Surrogate-model predictions for possibly hypothetical materials

At the ML-r²SCAN, quasi-harmonic to first order level, MgFe3O4 (P2/m) shows an αV/3 at room temperature (r2SCAN) of 11.3 ×10⁻⁶ K⁻¹. According to ML-r²SCAN+rVV10 with HSE06 band edges, trigonal Te (10-10) on orthorhombic CuSbS2 (001) has a valence band offset (Te relative to CuSbS2) of 0.80 eV.